Within ML-r²SCAN, ZnGeAsP (Cc) is found to have an average linear thermal expansion coefficient at room temperature of 6.7 ×10⁻⁶ K⁻¹. Within ML-r2SCAN, quasi-harmonic to first order, NiO4Sn2Tl (Pnnm, orthorhombic) is found to have a r²SCAN orientation-averaged coefficient of linear thermal expansion at room temperature of 15.1 ×10⁻⁶ K⁻¹. Within ML-r²SCAN, Mg3N6Si2Sn (P-4m2, tetragonal) is found to have an average linear thermal expansion coefficient at room temperature of 3.7 ×10⁻⁶ K⁻¹. AuO6Pt2 (P42/mnm, tetragonal) was studied in ML-r2SCAN, quasi-harmonic to first order, where its r²SCAN orientation-averaged coefficient of linear thermal expansion at room temperature equals 4.8 ×10⁻⁶ K⁻¹. CO (Fm-3m, cubic) was studied in ML-r2SCAN, quasi-harmonic to first order, where its r²SCAN orientation-averaged coefficient of linear thermal expansion at room temperature equals 20.7 ×10⁻⁶ K⁻¹. PdTiW2 (P4/nmm, tetragonal) was studied in ML-r2SCAN, quasi-harmonic to first order, where its r²SCAN orientation-averaged coefficient of linear thermal expansion at room temperature equals 6.6 ×10⁻⁶ K⁻¹. C2Ga2Mo3Zr (P3m1, trigonal) was studied in ML-r2SCAN, quasi-harmonic to first order, where its r²SCAN orientation-averaged coefficient of linear thermal expansion at room temperature equals 7.5 ×10⁻⁶ K⁻¹. Pd19Tl5 (Pmm2) was studied in ML-r2SCAN, quasi-harmonic to first order, where its r²SCAN orientation-averaged coefficient of linear thermal expansion at room temperature equals 14.2 ×10⁻⁶ K⁻¹.